Properties predicted by machine learning for known or invented materials (not simulated directly).

orthorhombic ErScS3(100) surface in Pnma
functional: ML-r2SCAN
remark: 4f levels left out
ionization energy: 6.29 eV

monoclinic Nb2V3Fe3B2O20 in Pm
functional: ML-r2SCAN+U
remark: without LO-TO splitting
highest zone-center phonon: 1210 cm⁻¹

monoclinic Y3NiMn in P2/m
functional: ML-r2SCAN
estimated band gap: 0.00 eV

Ca3Pt4Zn4 in R3m, (0001) surface
functional: ML-r2SCAN
adsorption energy of Cl by r2SCAN: -2.39 eV

orthorhombic NaCu2Ta4O12 in Immm, neutral oxygen vacancy (V_O), O-rich regime
functional: ML-r2SCAN
formation energy: 4.12 eV

Y16.7Ta11.9Si5.5O65.9 glass
functional: an ML model of a learned potential
density: 5.78 g/cm³

film of NiAl on Cd2SeTe(001)
functional: ML-r2SCAN
interface energy: 1.25 J/m²

tetragonal MoO2(100) deposited on La2Sn2O7(100)
functional: ML-r2SCAN+rVV10
remark: this method failed a lab check
work of separation: 1.52 J/m²